* MnPt (101) [P4/mmm]/PrNbO$_4$ (110) [C2/c] junction: ML-r²SCAN+rVV10 (remark: this method failed a lab check) interface separation energy 1.04 J/m2
* Pnma GeS(100) on Fm-3m LiF(100): ML-r²SCAN+rVV10 (remark: this method failed a lab check) interface separation energy 0.26 J/m2
* I41/a BaAu2O4(100) on P63/mmc LiNbO2(0001): ML-r²SCAN+rVV10 (remark: this method failed a lab check) interface separation energy 2.05 J/m2
* Pb (111) [Fm$\bar{3}$m]/Xe (100) [Fm$\bar{3}$m] junction: ML-r²SCAN+rVV10 (remark: this method failed a lab check) interface separation energy 0.17 J/m2
* P-3m1 CaZn2As2(0001) on Fm-3m TaN(100): ML-r²SCAN+rVV10 (remark: this method failed a lab check) interface separation energy 1.24 J/m2
* Pt (111) [Fm$\bar{3}$m]/Sr$_2$Si (100) [Pnma] junction: ML-r²SCAN+rVV10 (remark: this method failed a lab check) interface separation energy 2.68 J/m2
* P63/mmc Cd(0001) on P-4m2 AlInAs2(112) [zincblende (110)], fit 2: ML-r²SCAN+rVV10 (remark: this method failed a lab check) interface separation energy 0.66 J/m2
* ScAs (100) [Fm$\bar{3}$m]/Al$_2$O$_3$ (01$\bar{1}$2) [R$\bar{3}$c] junction: ML-r²SCAN+rVV10 (remark: this method failed a lab check) interface separation energy 0.99 J/m2
* MgRh$_2$O$_4$ (111) [Fd$\bar{3}$m]/BAs (110) [F$\bar{4}$3m] junction, lattice match 2: ML-r²SCAN+rVV10 (remark: this method failed a lab check) interface separation energy 1.56 J/m2
* I4/mcm Co2B(110) on I41/a CaMoO4(001): ML-r²SCAN+rVV10 (remark: this method failed a lab check) interface separation energy 1.39 J/m2
* Cr (110) [Im$\bar{3}$m]/Ag$_2$SO$_4$ (011) [Fddd] junction: ML-r²SCAN+rVV10 (remark: this method failed a lab check) interface separation energy 2.23 J/m2
* AuSn (0001) [P6$_3$/mmc]/RbTmO$_2$ (0001) [R$\bar{3}$m] junction: ML-r²SCAN+rVV10 (remark: this method failed a lab check) interface separation energy 0.46 J/m2